Machine-learning estimates, not calculations

{"compound": "HfO2", "space_group": "Pca21", "system": "Ti at a Hf site paired with a Mn_i interstitial", "method": "surrogate HSE06", "binding energy evaluated at the host's own trapped hole's level [eV]": 0.58}
{"compound": "wurtzite GaN", "space_group": "P63mc", "system": "complex of a C atom occupying a Ga site and Nb at a Ga site", "method": "surrogate HSE06", "fixed-charge binding energy (q = +2) [eV]": 0.24}
{"compound": "zinc-blende BN", "system": "Na at a site normally held by B immediately neighbouring the Na interstitial", "method": "ML-HSE06", "energy lowering upon pairing, Na_B(-1) + Na_i(+1) → Na_B–Na_i(0) [eV]": 1.91}
{"compound": "cubic diamond (C)", "system": "zinc on the carbon site beside beryllium in place of one carbon atom", "method": "estimated HSE06", "binding energy (positive if they attract) (Be_C(-1) + Zn_C(-1) → Be_C–Zn_C(-2)) [eV]": 2.5}
{"compound": "α-quartz GeO2", "space_group": "P3121", "system": "C at a site normally held by O and a single Mg atom replacing Ge on neighbouring sites", "method": "estimated HSE06", "energy gain upon C_O(+2) + Mg_Ge(+1) → C_O–Mg_Ge(+3) [eV]": 6.4}
{"compound": "4H-SiC", "system": "H interstitial directly beside the Ge-on-C substitution", "method": "estimated HSE06", "Fermi-level-dependent binding energy at the valence band's top [eV]": 0.09}
{"compound": "anatase (titania)", "system": "complex of Mg incorporated on the Ti sublattice and interstitial vanadium", "method": "ML-predicted HSE", "binding energy (positive if they attract) (Mg_Ti(-2) + vanadium_i(+3) → Mg_Ti–vanadium_i(+1)) [eV]": 1.03}
{"compound": "HfZrO4", "space_group": "Pc", "system": "Al_Hf-V_O complex, an ordered alloy", "method": "surrogate HSE06", "energy lowering upon pairing, Al_Hf(0) + v_O(+2) → Al_Hf–v_O(+2) [eV]": 0.85}
{"compound": "wurtzite BeO", "system": "1NN complex of Cl occupying one O site with a single Cu atom replacing Be", "method": "estimated HSE06", "binding energy (positive if they attract) (Cl_O(-1) + Cu_Be(-1) → Cl_O–Cu_Be(-2)) [eV]": 1.79}
{"compound": "monoclinic ZrO2", "system": "S_O-Li_i complex", "method": "surrogate HSE06", "binding energy of the neutral pair [eV]": 0.27}
{"compound": "θ-Al2O3", "system": "P-on-Al substitution in the first coordination shell of substitutional Ti on the Al site", "method": "surrogate HSE06", "binding energy (positive if they attract) (P_Al(-2) + Ti_Al(-1) → P_Al–Ti_Al(-3)) [eV]": 0.08}
{"compound": "β-Ga2O3", "system": "extra Cl atom between lattice sites and Hf occupying one Ga site on neighbouring sites", "method": "surrogate HSE06", "equilibrium binding energy at the host's own trapped hole's level [eV]": -0.22}
{"compound": "rutile SnO2", "system": "nearest-neighbor pair of interstitial sodium and an indium atom occupying a tin site", "method": "ML-HSE06", "binding energy (positive if they attract) (Fermi level at mid-gap) [eV]": 0.59}
{"compound": "bixbyite In2O3", "system": "Be on In's site next to Mn on In's site", "method": "ML-predicted HSE06", "binding energy (Fermi level at the conduction band's bottom) [eV]": 0.09}
{"compound": "CuAu-I ordered InGaAs2", "system": "Mg_In substitutional defect immediately neighbouring the Cu_i defect, an ordered alloy", "method": "estimated HSE06", "binding energy with pair and constituents neutral [eV]": 1.04}
{"compound": "zinc-blende InP", "space_group": "F-43m", "system": "I_P-Mn_i complex", "method": "ML-HSE06", "association energy for I_P(+2) + Mn_i(0) → I_P–Mn_i(+2) [eV]": 0.04}
{"compound": "zinc-blende GaP", "system": "substitutional Cl on the P sublattice next to an extra, interstitial Na atom", "method": "estimated HSE06", "charge-neutral pair binding energy [eV]": 0.28}
{"compound": "cubic BAs", "system": "vacancy on the As sublattice adjacent to substitutional N on the As site", "method": "estimated HSE06", "neutral complex dissociation energy [eV]": 0.63}
{"compound": "diamond cubic Si", "space_group": "Fd-3m", "system": "nearest-neighbour pair of a single Al atom replacing Si and Ga occupying one Si site", "method": "surrogate HSE06", "binding energy (positive if they attract) (Fermi level at the valence band's top) [eV]": 0.6}
{"compound": "bulk 2H-WSe2", "system": "complex of substitutional Ti on the W site and the Re_W substitutional defect at nearest-neighbour separation", "method": "ML-predicted HSE06", "Fermi-level-dependent binding energy at the valence band's top [eV]": 0.26}
{"compound": "tetragonal SrTiO3", "system": "N_O-P_Ti complex", "method": "ML-HSE06", "fixed-charge binding energy (q = +5) [eV]": 0.81}
{"compound": "hexagonal La2O3", "system": "P on La's site next to Zr on La's site", "method": "ML-predicted HSE06", "energy lowering upon pairing, P_La(-3) + Zr_La(+1) → P_La–Zr_La(-2) [eV]": 0.76}
{"compound": "zinc-blende GaSb", "system": "Ni atom at an interstitial site beside Cd in place of one Ga atom", "method": "ML-predicted HSE06", "complex binding energy with E_F at the conduction band's bottom [eV]": 0.11}
{"compound": "rhombohedral LaAlO3", "space_group": "R-3c", "system": "interstitial hydrogen beside boron in place of one lanthanum atom", "method": "ML-HSE06", "complex binding energy, B_La(+1) + H_i(+1) → B_La–H_i(+2) [eV]": 1.08}
{"compound": "zinc-blende GaAs", "system": "nearest-neighbor pair of an extra, interstitial Na atom and a Zr atom occupying a Ga site", "method": "surrogate HSE06", "charge-conserving binding energy for Zr_Ga(+1) + Na_i(+1) + 2 e⁻ → Zr_Ga–Na_i(0) [eV]": 0.02}
{"compound": "wurtzite AlN", "space_group": "P63mc", "system": "Be_Al-Ni_i complex", "method": "estimated HSE06", "binding energy (positive if they attract) (between neutral defects) [eV]": 2.92}
{"compound": "tungstenite (WS2)", "space_group": "P63/mmc", "system": "Ga substituting for W paired with substitutional In on the W sublattice", "method": "ML-predicted HSE06", "binding energy (positive if they attract) (between neutral defects) [eV]": 0.27}
{"compound": "alpha-quartz SiO2", "space_group": "P3221", "system": "Al on Si's site next to K on Si's site", "method": "ML-predicted HSE06", "defect-pair binding energy for Al_Si(+1) + K_Si(+1) → Al_Si–K_Si(+2) [eV]": 1.85}
{"compound": "litharge-type SnO", "system": "I_O-Zr_Sn complex", "method": "surrogate HSE06", "binding energy for all-neutral constituents [eV]": 0.14}
{"compound": "CaF2", "space_group": "Fm-3m", "system": "substitutional Se on the F sublattice beside substitutional B on the Ca sublattice", "method": "ML-predicted HSE06", "binding energy of the +4 complex [eV]": 1.12}
{"compound": "zircon, ZrSiO4", "system": "nearest-neighbor pair of Mg replacing a Si atom and Cu substituting for Si", "method": "surrogate HSE06", "binding energy (positive if they attract) (Cu_Si(+1) + Mg_Si(+1) → Cu_Si–Mg_Si(+2)) [eV]": 0.64}
{"compound": "β-Si3N4", "system": "single Be atom replacing Si in the first coordination shell of one Li atom in an interstitial position", "method": "estimated HSE06", "neutral complex dissociation energy [eV]": 5.86}